| Formula | Space group | Functional | E_g (r2SCAN, no SOC) [eV] |
|---|---|---|---|
| Rb2K3IO6 | C2/m | ML-r²SCAN | 2.4 |
| Sn11H10Br2O3 | P21/m | ML-r²SCAN | 1.4 |
| ZnGeWO6 | P312 | ML-r²SCAN | 2.7 |
| LiBi2AlS5 | Cmc21 | ML-r²SCAN | 2.0 |